Machine-learning estimates, not calculations

Task: estimate the estimated HSE06 result for one Ni atom in an interstitial position as a nearest neighbour of the Fe interstitial in HfO2 in Pca21 (remark: shallow levels aren't counted).
Answer: transition level above valence band (+4/+3) 2.06 eV

Q: What does estimated HSE06 give for the 1NN complex of the Cu_i defect with Te at a site normally held by C in 4H-SiC in P63mc?
A: The energy gain upon Te_C(0) + Cu_i(-1) → Te_C–Cu_i(-1) is 0.56 eV.